Output of a DFT surrogate for known or invented materials (not simulated directly).

ML-HSE06 run on (10-1)-oriented GeSe3Si surface in P21/c, from the bulk band edges finished: valence band maximum below the vacuum level = 5.73 eV
ML-r2SCAN and r2SCAN+rVV10 run on C5H16NO5P in P-1 finished: optical dielectric constant = 2.33
ML-r²SCAN run on 86.4SiO2·13.6Al2O3 glass (remark: a learned potential made the glass) finished: estimated band gap including tail states = 4.92 eV
ML-r2SCAN+U run on Ba3Ce2Te6 in C2/m finished: me* = 10.7 m0